{"formula": "In-Sn-Mg-O glass (cation ratio In:Sn:Mg = 43:40:17)", "xc": "ML-r2SCAN+rVV10", "remark": "a learned potential made the glass", "elastic modulus [GPa]": 119}
{"formula": "In0.75Al0.25As0.875Sb0.125/Al0.375Ga0.625Sb heterojunction on a (001) InP substrate", "xc": "ML-HSE06 + spin-orbit coupling", "remark": "this method failed a lab check", "conduction band offset ΔE_c (positive if lower in the first layer) [eV]": 0.76}
{"formula": "CuZn(110) on top of LiYF4(112) (scheelite structure)", "xc": "ML-r2SCAN+rVV10 with HSE06 band edges", "n-type Schottky barrier [eV]": 4.12}
{"formula": "WB/AlGaN2(10-10) metal-semiconductor junction", "xc": "ML-r2SCAN", "interface energy per unit area [J/m2]": 2.45}
{"formula": "tetragonal NiZn2Ca3As4O16", "sg": "P4/mmm", "xc": "ML-HSE06", "optical dielectric constant": 3.29}
{"formula": "Zn(0001)–single-layer InSe interface", "xc": "ML-r2SCAN+rVV10", "ideal work of separation (unrelaxed) [J/m2]": 0.35}
{"formula": "Y8Ta2Zn5Cu24Ag", "sg": "P4/mmm", "xc": "ML-r2SCAN", "bare plasma frequency ω_pl [eV]": 3.15}
{"formula": "cubic Ta", "sg": "Im-3m", "case": "dilute Se impurity", "xc": "ML-r2SCAN", "enthalpy of solution from the pure element [eV]": 0.08}
{"formula": "monoclinic Zn6KP5N2", "sg": "P21/c", "xc": "ML-r2SCAN", "ε_s": 17.5}
{"formula": "SiC", "sg": "P63mc", "case": "Nb on Si's site", "xc": "ML-HSE06", "remark": "further charges may be stable", "acceptor ionization energy (0/−) [eV]": 2.79}
{"formula": "orthorhombic CoNb2Ta2Ge2", "sg": "Cmmm", "xc": "ML-r2SCAN", "bulk modulus B_0 [GPa]": 204}
{"formula": "triclinic Ge24H26N4O4", "sg": "P-1", "xc": "ML-r2SCAN+rVV10", "conduction-band effective mass [mₑ]": 1.10}